Output of a DFT surrogate for real and hypothetical materials

[ML-r²SCAN] YMg8Sc3Cu8 in R-3: −ε1/ε2 at 633 nm = 0.7
[ML-r²SCAN] Ga5 Rh5 Zn2 in #12: −ε1/ε2 at 633 nm = 0.1
[ML-r²SCAN] Mg2Ni2Ga in Immm: −ε1/ε2 at 633 nm = 0.3
[ML-r²SCAN] Ca6 Ge2 In6 V1 in #164: −ε1/ε2 at 633 nm = 0.2